Estimated by a model fitted to DFT

With ML-estimated HSE06, we obtain for S substituting for N directly beside the Ti_B substitutional defect in bulk hexagonal BN (remark: shallow levels aren't counted) a +2/+1 charge-state transition energy above the VBM of 1.26 eV.
With ML-predicted HSE06, we obtain for In substituting for Al adjacent to the Cl interstitial in corundum (Al2O3) a binding energy (positive if they attract) (In_Al(0) + Cl_i(-1) → In_Al–Cl_i(-1)) of 0.53 eV.
With ML-predicted HSE, we obtain for a defect pair of a Sb substitutional on Si and a vanadium substitutional on Ge in zinc-blende Si0.5Ge0.5 (modeled as an ordered alloy) a binding energy of the complex for neutral defects (energy released on pairing) of 1.91 eV.
Calculations on a Be atom at an interstitial site next to an extra, interstitial H atom in zinc-blende InP in F-43m with ML-predicted HSE06 yield a binding energy when E_F lies at mid-gap of 0.5 eV.
With ML-estimated HSE06, we obtain for a complex of Na at a site normally held by Hf and Ni on the Hf sublattice at nearest-neighbour separation in baddeleyite-type HfO2 (remark: shallow levels aren't counted) a +1/0 level relative to the VBM of 0.58 eV.
With surrogate HSE06, we obtain for the Mg_In-S_O pair in InGaZnO4 in P2/m (an ordered alloy) a binding energy at E_F = the valence band's top of 1.72 eV.
With estimated HSE06, we obtain for substitutional F on the N sublattice next to S at a N site in wurtzite GaN in P63mc a binding energy (attraction positive) for F_N(+2) + S_N(+1) → F_N–S_N(+3) of -0.79 eV.
With ML-estimated HSE06, we obtain for B_Si + V_Si complex, q = -2 in Si (diamond-cubic) a migration enthalpy of 2.3 eV.
Calculations on interstitial Re diffusion in BAs in F-43m (zinc-blende, charge 0) with surrogate HSE06 yield an energy barrier for diffusion (excluding formation) of 2.28 eV.
With surrogate HSE06, we obtain for an I atom occupying an O site beside substitutional Fe on the Zr sublattice in monoclinic ZrO2 in P21/c a binding energy with pair and constituents neutral of 4.74 eV.
With surrogate HSE06, we obtain for diffusing Cu interstitials, q = +2 in Hf0.5Zr0.5O2 in hafnia's polar orthorhombic form, with Hf and Zr in alternate (001) planes a migration enthalpy of 1.76 eV.
Calculations on a Cl atom occupying a Si site beside a C atom occupying a Si site in 4H-SiC with ML-estimated HSE06 (remark: shallow levels aren't counted) yield an energy of the +1/0 transition below the conduction band bottom of 1.05 eV.